NaZn₄ [I4/mmm, no. 139] by ML-DFT (r2SCAN) -> elastic shear modulus 17 GPa
BaTiO₃–SrSn₀.₇₅Hf₀.₂₅O₃ heterointerface, strained to AgTaO₃ (001) by an ML model of a dielectric-dependent hybrid + SOC (remark: this method failed a lab check) -> hole barrier from the first layer into the second layer 1.0 eV
KCu2InB2S6 [P-3] by ML-hybrid DFT (HSE06) -> static dielectric constant 8
PrNi₂Pt₃ [P6/mmm, no. 191] by ML-DFT (r2SCAN) -> enthalpy of formation -0.7 eV per atom